Q: What does ML-r2SCAN+rVV10 give for amorphous Si-doped Al₂O₃ (4 cation % Si) (remark: a learned potential made the glass)?
A: The mass density (ρ) is 3.16 g/cc.

Task: estimate the ML-r2SCAN meta-GGA result for amorphous magnesium-titanium-iron-nickel alloy (66 at.% Mg, 14 at.% Ti, 13 at.% Fe and 7 at.% Ni) (remark: a learned potential made the glass).
Answer: mass density (ρ) 2.91 g/cc

Q: What does ML-r2SCAN meta-GGA give for amorphous Fe80Hf8P12 (remark: a learned potential made the glass)?
A: The mass density (ρ) is 8.23 g/cc.

Task: estimate the ML-r2SCAN+rVV10 result for amorphous Hf75Co14Si11 oxide (remark: a learned potential made the glass).
Answer: mass density (ρ) 8.32 g/cc

Task: estimate the ML-r2SCAN meta-GGA result for amorphous cobalt-iron-boron alloy (71 at.% Co, 20 at.% Fe and 9 at.% B) (remark: a learned potential made the glass).
Answer: mass density (ρ) 8.40 g/cc

Q: What does ML-r2SCAN+rVV10 give for a-Hf₂₁.₃Al₁₅.₄O₅₈.₂N₅.₁ (remark: a learned potential made the glass)?
A: The mass density (ρ) is 7.43 g/cc.

Q: What does ML-r2SCAN+rVV10 give for amorphous Si73B27 oxynitride with 6% N (remark: a learned potential made the glass)?
A: The mass density (ρ) is 2.14 g/cc.

Q: What does ML-r2SCAN meta-GGA give for amorphous Co33Ti40B27 (remark: a learned potential made the glass)?
A: The mass density (ρ) is 6.10 g/cc.